Surrogate-model predictions

- zinc-blende GaAs (F-43m), Sr on Ga's site next to interstitial Na: ML-estimated HSE association energy (energy released on pairing) for p-type limit, EF = Ev 0.36 eV
- zinc-blende SiGe (F-43m), interstitial Co next to interstitial Cu, an ordered alloy: ML-estimated HSE (remark: shallow levels aren't counted) (2+/0) defect level above the top of the valence band 0.58 eV
- alpha-Al₂O₃, complex formed by a phosphorus-on-aluminum substitution and an yttrium-on-aluminum substitution (P_Al–Y_Al): estimated HSE (remark: shallow levels aren't counted) (2+/0) defect level above the top of the valence band 4.78 eV
- C (Fd-3m), Sn on C's site next to interstitial K: ML-predicted HSE association energy (energy released on pairing) for n-type limit, EF = Ec 0.3 eV
- diamond cubic Si (Fd-3m), In on Si's site next to interstitial Mn: estimated HSE association energy (energy released on pairing) for n-type limit, EF = Ec 0.53 eV
- 2H-WS₂, complex formed by an yttrium-on-tungsten substitution and the oxygen interstitial (Y_W–Oᵢ): ML-estimated HSE association energy (energy released on pairing) for neutral pair from neutral constituents 0.87 eV
- monoclinic Ga₂O₃, complex formed by the beryllium interstitial and the nickel interstitial (Beᵢ–Niᵢ): estimated HSE association energy (energy released on pairing) for (Beᵢ–Niᵢ)× from Beᵢ× + Niᵢ× 0.43 eV
- monoclinic HfO₂ (P2₁/c), complex formed by a fluorine-on-oxygen substitution and the copper interstitial (F_O–Cuᵢ): ML-estimated HSE association energy (energy released on pairing) for neutral pair from neutral constituents 1.45 eV